Estimated by a model fitted to DFT

At the ML-predicted r2SCAN+rVV10 level, the α-cristobalite-structured SiO<sub>2</sub> (101)/Hf (0001) interface (remark: this method failed a lab check: a work of adhesion's change between two substrates) shows a work of separation of 1.28 J/m². At the ML-predicted r2SCAN+rVV10 level, the InTe (111)/SrTl (111) interface shows a work of separation of 1.27 J/m². According to ML-predicted r2SCAN+rVV10, Fd-3m YNi2(100) on P63/mmc TiSe(10-10) has a work of separation of 2.13 J/m². At the ML-predicted r2SCAN+rVV10 level, the Ru (0001)/MgMoO<sub>4</sub> (110) interface (remark: this method failed a lab check: work of separation) shows a work of separation of 0.9 J/m². According to ML-predicted r2SCAN+rVV10, the Y<sub>5</sub>Si<sub>3</sub> (0001)/Ca<sub>2</sub>PI (0001) interface (remark: this method failed a lab check: work of separation) has a work of separation of 0.64 J/m². At the ML-predicted r2SCAN+rVV10 level, the CoPt (100)/CdTe (110) interface (remark: this method failed a lab check: work of separation) shows a work of separation of 1.72 J/m². At the ML-predicted r2SCAN+rVV10 level, the Pb (111)/V<sub>2</sub>GaC (10-10) interface shows a work of separation of 1.26 J/m². At the ML-predicted r2SCAN+rVV10 level, the hexagonal CdS (10-10)/Sr<sub>2</sub>Sn (101) interface shows a work of separation of 1.39 J/m². According to ML-predicted r2SCAN+rVV10, the MoP (10-11)/LiGa (111) interface has a work of separation of 1.98 J/m². According to ML-predicted r2SCAN+rVV10, the LuS (100)/tetragonal GeO<sub>2</sub> (110) interface (remark: this method failed a lab check: work of separation) has a work of separation of 2.29 J/m². According to ML-predicted r2SCAN+rVV10, the PdAs<sub>2</sub> (100)/Ir (100) interface has a work of separation of 3.46 J/m². At the ML-predicted r2SCAN+rVV10 level, the Ca<sub>2</sub>AsI (0001)/Ba<sub>3</sub>V<sub>2</sub>O<sub>8</sub> (01-12) interface shows a work of separation of 0.34 J/m². At the ML-predicted r2SCAN+rVV10 level, the Ca<sub>2</sub>SiO<sub>4</sub> (100)/BaTe<sub>2</sub> (112) interface shows a work of separation of 1.08 J/m². At the ML-predicted r2SCAN+rVV10 level, the Ta<sub>2</sub>Si (112)/Cd (0001) interface shows a work of separation of 2.15 J/m². According to ML-predicted r2SCAN+rVV10, I4/mcm Ta2Ni(110) on P42/mbc SeO2(100) (remark: this method failed a lab check: work of separation) has a work of separation of 6.52 J/m². According to ML-predicted r2SCAN+rVV10, I4/mmm TaNi2(001) on Fm-3m NiSi2(110) has a work of separation of 4.07 J/m². According to ML-predicted r2SCAN+rVV10, the CaIn<sub>2</sub>P<sub>2</sub> (0001)/tetragonal BaTiO<sub>3</sub> (110) interface has a work of separation of 1.17 J/m². At the ML-predicted r2SCAN+rVV10 level, P63mc AlN(10-10) on Pnma Sr2Sn(001) shows a work of separation of 1.34 J/m². According to ML-predicted r2SCAN+rVV10, the Re (10-10)/hexagonal GaN (11-20) interface (remark: this method failed a lab check: work of separation) has a work of separation of 2.82 J/m². According to ML-predicted r2SCAN+rVV10, the As (0001)/Na<sub>2</sub>O (111) interface (remark: this method failed a lab check: work of separation) has a work of separation of 0.41 J/m². At the ML-predicted r2SCAN+rVV10 level, the Pt (100)/Nb<sub>2</sub>AlC (0001) interface shows a work of separation of 6.79 J/m². According to ML-predicted r2SCAN+rVV10, the YPt<sub>2</sub> (111)/InSb (111)A interface (remark: this method failed a lab check: work of separation) has a work of separation of 2.18 J/m². At the ML-predicted r2SCAN+rVV10 level, I4/mcm Ba3SiO5(110) on P63mc ZnO(11-20) shows a work of separation of 1.59 J/m². At the ML-predicted r2SCAN+rVV10 level, the Mo<sub>3</sub>Ge (100)/BaSe<sub>3</sub> (001) interface (remark: this method failed a lab check: work of separation) shows a work of separation of 2.56 J/m².